{"compound": "CuTaNbTe4", "space_group": "P3m1", "method": "ML-r2SCAN+rVV10", "ΔH_f [eV/atom]": -0.35}
{"compound": "La3Mg30Sn18Ge12O2", "space_group": "Pc, no. 7", "method": "ML-r2SCAN", "ΔH_f [eV/atom]": -0.41}
{"compound": "Ta3Ni4Sn4", "space_group": "P3m1, no. 156", "method": "ML-r2SCAN", "ΔH_f [eV/atom]": -0.21}
{"compound": "MgSc5Ni5F30", "space_group": "I-4, no. 82", "method": "ML-r2SCAN+U", "ΔH_f [eV/atom]": -3.17}